Output of a DFT surrogate for materials that may not exist

Q: What does ML-r2SCAN+rVV10 give for amorphous Bi–S (67 at.% Bi and 33 at.% S) (remark: a learned potential made the glass)?
A: The modulus of elasticity in tension is 28 GPa.

Q: What does ML-r2SCAN+rVV10 give for amorphous Sn–Te (28 at.% Sn and 72 at.% Te) (remark: a learned potential made the glass)?
A: The modulus of elasticity in tension is 23 GPa.

Task: estimate the ML-r2SCAN+rVV10 result for amorphous titanium tellurium oxide (Te/(Ti+Te) = 0.2) (remark: a learned potential made the glass).
Answer: modulus of elasticity in tension 95 GPa

Task: estimate the ML-r2SCAN+rVV10 result for amorphous Al$_{0.36}$Sn$_{0.27}$Zr$_{0.24}$Ga$_{0.13}$O$_x$ (remark: a learned potential made the glass).
Answer: modulus of elasticity in tension 139 GPa

Task: estimate the ML-r2SCAN+rVV10 result for amorphous Si74N26 at 2.633 g/cm³ (remark: a learned potential made the glass).
Answer: modulus of elasticity in tension 154 GPa

Q: What does ML-r2SCAN+rVV10 give for amorphous Al$_{0.55}$Hf$_{0.33}$Nb$_{0.12}$O$_x$ (remark: a learned potential made the glass)?
A: The modulus of elasticity in tension is 146 GPa.

Q: What does ML-r2SCAN+rVV10 give for amorphous Pd64Hf36 oxide (remark: a learned potential made the glass)?
A: The modulus of elasticity in tension is 96 GPa.

Q: What does ML-r2SCAN+rVV10 give for amorphous Ge–Sb–Te (25 at.% Ge, 14 at.% Sb and 61 at.% Te) (remark: a learned potential made the glass)?
A: The modulus of elasticity in tension is 23 GPa.

Task: estimate the ML-r2SCAN+rVV10 result for amorphous Ge80Al20 oxynitride with 80% N (remark: a learned potential made the glass).
Answer: modulus of elasticity in tension 136 GPa

Q: What does ML-r2SCAN+rVV10 give for amorphous Ge84Mg16 oxide (remark: a learned potential made the glass)?
A: The modulus of elasticity in tension is 59 GPa.

Q: What does ML-r2SCAN+rVV10 give for amorphous Ti$_{0.7}$Bi$_{0.18}$Te$_{0.12}$O$_x$ (remark: a learned potential made the glass)?
A: The modulus of elasticity in tension is 90 GPa.

Q: What does ML-r2SCAN+rVV10 give for amorphous B–C (61 at.% B and 39 at.% C, 1.868 g/cc) (remark: a learned potential made the glass)?
A: The modulus of elasticity in tension is 198 GPa.

Q: What does ML-r2SCAN+rVV10 give for amorphous TiPO$_x$ (Ti:P = 92:8) (remark: a learned potential made the glass)?
A: The modulus of elasticity in tension is 112 GPa.

Q: What does ML-r2SCAN+rVV10 give for amorphous Ge39As19Zn42 (remark: a learned potential made the glass)?
A: The modulus of elasticity in tension is 65 GPa.

Q: What does ML-r2SCAN+rVV10 give for amorphous Hf-La-O-N (cation ratio Hf:La = 67:33, N/(N+O) = 0.5) (remark: a learned potential made the glass)?
A: The modulus of elasticity in tension is 119 GPa.

Task: estimate the ML-r2SCAN+rVV10 result for amorphous Zr-Si-O-N (cation ratio Zr:Si = 60:40, N/(N+O) = 0.05) (remark: a learned potential made the glass).
Answer: modulus of elasticity in tension 107 GPa

Task: estimate the ML-r2SCAN+rVV10 result for amorphous Ge-Lu-O-N (cation ratio Ge:Lu = 67:33, N/(N+O) = 0.06) (remark: a learned potential made the glass).
Answer: modulus of elasticity in tension 84 GPa

Q: What does ML-r2SCAN+rVV10 give for amorphous Si44B34Ti22 oxide (remark: a learned potential made the glass)?
A: The modulus of elasticity in tension is 50 GPa.

Q: What does ML-r2SCAN+rVV10 give for amorphous Al-B-Ga-O-N (cation ratio Al:B:Ga = 39:39:22, N/(N+O) = 0.47) (remark: a learned potential made the glass)?
A: The modulus of elasticity in tension is 137 GPa.

Q: What does ML-r2SCAN+rVV10 give for amorphous WBO$_x$ (W:B = 86:14) (remark: a learned potential made the glass)?
A: The modulus of elasticity in tension is 38 GPa.

Q: What does ML-r2SCAN+rVV10 give for amorphous Ta$_{0.61}$La$_{0.28}$Y$_{0.11}$O$_x$ (remark: a learned potential made the glass)?
A: The modulus of elasticity in tension is 90 GPa.

Q: What does ML-r2SCAN+rVV10 give for amorphous bismuth boron aluminum oxide (B/(Bi+B+Al) = 0.17, Al/(Bi+B+Al) = 0.08) (remark: a learned potential made the glass)?
A: The modulus of elasticity in tension is 45 GPa.

Q: What does ML-r2SCAN+rVV10 give for amorphous Ge–Sb–Se (16 at.% Ge, 19 at.% Sb and 65 at.% Se) (remark: a learned potential made the glass)?
A: The modulus of elasticity in tension is 17 GPa.

Task: estimate the ML-r2SCAN+rVV10 result for amorphous Ni5Bi3S92 (remark: a learned potential made the glass).
Answer: modulus of elasticity in tension 12 GPa

Q: What does ML-r2SCAN+rVV10 give for amorphous Bi$_{0.56}$Ge$_{0.31}$Al$_{0.13}$O$_x$ (remark: a learned potential made the glass)?
A: The modulus of elasticity in tension is 55 GPa.

Task: estimate the ML-r2SCAN+rVV10 result for amorphous As–Se–S (18 at.% As, 48 at.% Se and 34 at.% S) (remark: a learned potential made the glass).
Answer: modulus of elasticity in tension 12 GPa

Q: What does ML-r2SCAN+rVV10 give for amorphous Ta$_{0.56}$Te$_{0.44}$O$_x$ (remark: a learned potential made the glass)?
A: The modulus of elasticity in tension is 69 GPa.

Q: What does ML-r2SCAN+rVV10 give for amorphous B$_{0.54}$Y$_{0.25}$Si$_{0.21}$O$_x$ (remark: a learned potential made the glass)?
A: The modulus of elasticity in tension is 67 GPa.

Task: estimate the ML-r2SCAN+rVV10 result for amorphous Ge–Si–Se (20 at.% Ge, 42 at.% Si and 38 at.% Se) (remark: a learned potential made the glass).
Answer: modulus of elasticity in tension 49 GPa

Q: What does ML-r2SCAN+rVV10 give for amorphous Ta83Sn12Ga5 oxide (remark: a learned potential made the glass)?
A: The modulus of elasticity in tension is 94 GPa.

Q: What does ML-r2SCAN+rVV10 give for amorphous Al83Co17 oxynitride with 43% N (remark: a learned potential made the glass)?
A: The modulus of elasticity in tension is 182 GPa.

Task: estimate the ML-r2SCAN+rVV10 result for amorphous Ti$_{0.63}$Y$_{0.2}$Hf$_{0.11}$Al$_{0.06}$O$_x$ (remark: a learned potential made the glass).
Answer: modulus of elasticity in tension 128 GPa